Estimated by a model fitted to DFT

When the S_O-H_i pair in monoclinic ZrO2 [P21/c] is calculated with ML-estimated HSE06, the binding energy (positive if they attract) (Fermi level at the conduction band's bottom) is 0.24 eV.
We ran surrogate HSE06 on a phosphorus-for-silicon substitution paired with an interstitial vanadium atom in 3C-SiC and found that its binding energy of the complex (EF = Ev + Eg/2, positive = bound) is -0.43 eV.
We ran ML-estimated HSE06 on the Nb_Zn-Ta_Zn pair in wurtzite ZnO and found that its complex binding energy for total charge +2 is -0.24 eV.
When C on O's site next to Sn on Hf's site in polar orthorhombic HfO2 is calculated with estimated HSE06, the energy released by the reaction C_O(+2) + Sn_Hf(0) → C_O–Sn_Hf(+2) is 1.23 eV.
We ran estimated HSE06 on the C-on-As substitution paired with Ti at a site normally held by Ga at nearest-neighbour distance in cubic GaAs and found that its binding energy (positive if they attract) (Fermi level at the valence band's top) is 0.37 eV.
We ran estimated HSE06 on the W-on-Hf substitution as a nearest neighbour of Ta occupying one Hf site in HfZrO4 [Pc] (an ordered alloy) and found that its binding energy (positive if they attract) (Ta_Hf(0) + W_Hf(0) → Ta_Hf–W_Hf(0)) is 0.22 eV.
When the Y_Ga substitutional defect next to one Be atom in an interstitial position in wurtzite GaN [P63mc] is calculated with surrogate HSE06, the binding energy (positive if they attract) (between neutral defects) is 0.37 eV.
When a S_Si substitution next to a Fe_i interstitial in diamond cubic Si [Fd-3m] is calculated with ML-HSE06, the binding energy (positive if they attract) (between neutral defects) is 0.96 eV.
We ran ML-estimated HSE06 on a complex of substitutional C on the O sublattice and Ti substituting for Al in rhombohedral LaAlO3 and found that its fixed-charge binding energy for C_O(0) + Ti_Al(+1) → C_O–Ti_Al(+1) is 0.45 eV.
We ran ML-predicted HSE06 on an In_i interstitial beside a Sn atom occupying a Zn site in InGaZnO4 [P2/m] (an ordered alloy) and found that its reaction energy gain for Sn_Zn(+1) + In_i(+1) + e⁻ → Sn_Zn–In_i(+1) is 0.15 eV.